Properties predicted by machine learning for possibly hypothetical materials (not simulated directly).

amorphous SiO2/HfO2 with an oxide layer of 50% Ba and 50% Rb; ML-r2SCAN (remark: a learned potential made the glass; this method failed a lab check; the HfO2 is largely crystalline); ΔVth: -1.798 V
La6CO3N2 [C2/m], (131) surface; ML-PBEsol; E_surf: 0.82 J/m²
amorphous Sb21Ge29Te50; ML-r2SCAN with HSE06's shift (remark: a learned potential made the glass; this method failed a lab check); estimated Tauc band gap: 0.44 eV
La4ZnGa3 [I4/mmm]; ML-r2SCAN; modulus of rigidity (G): 26.5 GPa
orthorhombic PtS2Y4 [Cmcm]; ML-r2SCAN, from the Fermi surface; directionally averaged Drude plasma energy: 2.51 eV
crystalline HfNbN2 on amorphous ZrO2; ML-r2SCAN (remark: a learned potential made the glass; this method failed a lab check); effective work function: 3.82 eV
a-BaO-SiO2-B2O3 (40 mol% SiO2 and 5.3 mol% B2O3, balance BaO); ML-r2SCAN+rVV10 (remark: a learned potential made the glass); formation energy per atom: -3.14 eV atom⁻¹
CoBaBiO4 [P4122]; ML-r2SCAN+U; modulus of rigidity (G): 31.6 GPa
NiAl(110) on LaInO3(010) (orthorhombic perovskite structure); ML-r2SCAN+rVV10 with HSE06 band edges; n-type Schottky barrier: 1.55 eV
a-CaO-SiO2-Ta2O5 (42.9 mol% SiO2 and 9.9 mol% Ta2O5, balance CaO); ML-r2SCAN (remark: a learned potential made the glass); low-frequency dielectric constant: 10.2
amorphous Al92Hf8 oxide; ML-r2SCAN+rVV10 (remark: a learned potential made the glass); formation energy per atom: -3.27 eV atom⁻¹
rhombohedral Al2Au3Hf2Ni8Si [R-3m], (11-20)-oriented surface; ML-r2SCAN; E_surf: 1.76 J/m²
MnCoTe4 homobilayer; ML-r2SCAN+rVV10 (remark: this method failed a lab check); separation work: 0.512 J/m²
PaMoO6 [P4]; ML-r2SCAN+U (remark: without LO-TO splitting); ω_max(Γ): 958 cm⁻¹
Zr2V2C3 [C2/m]; ML-r2SCAN; room-temperature resistivity: 27.5 uOhm cm
PbBi2Te4 homobilayer; ML-r2SCAN+rVV10 (remark: this method failed a lab check); separation work: 0.307 J/m²
a-Ta2O5-TeO2 (46 mol% Ta2O5, balance TeO2); ML-r2SCAN with HSE06's shift (remark: a learned potential made the glass; this method failed a lab check); estimated Tauc band gap: 4.09 eV
rhombohedral CCaN2 [R-3m], (10-17)-oriented surface, from the bulk band edges; ML-r2SCAN; VBM depth below vacuum: 4.95 eV
a-Si0.84Mg0.16OxNy (N/(N+O) = 0.08); ML-r2SCAN (remark: a learned potential made the glass); formation energy per atom: -2.72 eV atom⁻¹
rhombohedral Mg3N17 [R-3]; ML-r2SCAN; ΔEf: 0.05 eV atom⁻¹
R32 Ni3Se2(10-11) on F-43m BeTe(100), fit 2; ML-r2SCAN+rVV10 (remark: this method failed a lab check); interface separation energy: 0.84 J/m²
Cd0.25Zn0.75O/Mg0.375Hg0.625O on ZnO(10−10); ML-HSE06 with spin–orbit coupling (remark: this method failed a lab check); valence band offset Ev(first layer) − Ev(second layer): 0.07 eV
monoclinic Ag2Br4K [C2/c]; ML-HSE06; estimated E_gap: 0.18 eV
PdI2O6 homobilayer; ML-r2SCAN+rVV10 (remark: this method failed a lab check); separation work: 0.803 J/m²